ML estimates for possibly hypothetical materials

ScSe on InAlAs2(001); ML-r²SCAN with HSE06 band edges (remark: this method failed a lab check); hole barrier 0.8 eV
c-BN(110) covered by PdGa; ML-r²SCAN with HSE06 band edges (remark: this method failed a lab check); hole barrier 3.4 eV
β-Ga2O3(-201) covered by YZn; ML-r²SCAN with HSE06 band edges (remark: this method failed a lab check); hole barrier 4.5 eV
cadmium selenide (0001) covered by NbZn3; ML-r²SCAN with HSE06 band edges (remark: this method failed a lab check); hole barrier 1.7 eV
3C-SiC(110) covered by osmium diboride; ML-r²SCAN with HSE06 band edges (remark: this method failed a lab check); hole barrier 1.7 eV
O-terminated diamond(111) covered by copper(II) sulfide; ML-r²SCAN with HSE06 band edges (remark: this method failed a lab check); hole barrier 1.5 eV
YPt2 on SiGe(110); ML-r²SCAN with HSE06 band edges (remark: this method failed a lab check); hole barrier 0.3 eV
PtPb4 on Si(001), with segregated O; ML-r²SCAN with HSE06 band edges (remark: this method failed a lab check); hole barrier 0.5 eV
zinc selenide (001) covered by ScPd; ML-r²SCAN with HSE06 band edges (remark: this method failed a lab check); hole barrier 1.6 eV
β-Ga2O3(001) covered by dicobalt silicide; ML-r²SCAN with HSE06 band edges (remark: this method failed a lab check); hole barrier 3.7 eV
ScIn3 on InAlAs2(001); ML-r²SCAN with HSE06 band edges (remark: this method failed a lab check); hole barrier 1.2 eV
6H-SiC(000-1) covered by Pd2As; ML-r²SCAN with HSE06 band edges (remark: this method failed a lab check); hole barrier 2.0 eV
germanium(110) covered by Pt3Sn; ML-r²SCAN with HSE06 band edges (remark: this method failed a lab check); hole barrier 0.0 eV
zinc oxide (000-1) covered by dimolybdenum boride; ML-r²SCAN with HSE06 band edges (remark: this method failed a lab check); hole barrier 2.4 eV
gallium arsenide (100) covered by titanium diboride; ML-r²SCAN with HSE06 band edges (remark: this method failed a lab check); hole barrier 0.7 eV
gallium nitride (10-10) covered by HfGe; ML-r²SCAN with HSE06 band edges (remark: this method failed a lab check); hole barrier 2.4 eV